| Crystal | Method | Remark | low-frequency dielectric constant |
|---|---|---|---|
| amorphous Ge48As20Se32 | ML-r²SCAN | a learned potential made the glass | 20.1 |
| a-SnO₂-Ga₂O₃-ZrO₂ (molar ratio 55.4:20.5:24.1) | ML-r²SCAN | a learned potential made the glass | 15.0 |
| amorphous As40Ge31Se29 | ML-r²SCAN | a learned potential made the glass | 16.1 |
| a-Al₀.₅₄Hf₀.₂₄Si₀.₂₂O₀.₆₉N₀.₆₉ | ML-r²SCAN | a learned potential made the glass | 12.2 |
| a-Se₄₆As₂₇Ag₁₅Ga₁₂ | ML-r²SCAN | a learned potential made the glass | 17.3 |
| a-ZrO₂-La₂O₃-SiO₂ (molar ratio 74.4:11.1:14.4) | ML-r²SCAN | a learned potential made the glass | 21.2 |
| amorphous Hf68Ta21W11 oxide | ML-r²SCAN | a learned potential made the glass | 17.5 |
| a-Si₀.₈Al₀.₁₂B₀.₀₈O₀.₆₇N₀.₈₂ | ML-r²SCAN | a learned potential made the glass | 6.68 |
| amorphous Hf79Si7Zr7Ta7 oxide | ML-r²SCAN | a learned potential made the glass | 18.2 |
| a-TeO₂-Nb₂O₅-ZrO₂ (molar ratio 52.5:25:22.5) | ML-r²SCAN | a learned potential made the glass | 22.2 |
| a-Ta₂O₅-ZrO₂-TeO₂-SiO₂ (molar ratio 29.9:45.5:13:11.7) | ML-r²SCAN | a learned potential made the glass | 17.6 |
| a-BaO-TeO₂ (molar ratio 51:49) | ML-r²SCAN | a learned potential made the glass | 13.2 |
| a-MgO-SiO₂-K₂O (molar ratio 56.2:39.6:4.2) | ML-r²SCAN | a learned potential made the glass | 7.5 |
| amorphous B56Si44 oxynitride with 13% N | ML-r²SCAN | a learned potential made the glass | 3.87 |
| a-As₃₉Te₃₂Se₂₉ | ML-r²SCAN | a learned potential made the glass | 18.0 |
| a-Hf₀.₇₄Mg₀.₂₆O₁.₄₇N₀.₁₈ | ML-r²SCAN | a learned potential made the glass | 18.7 |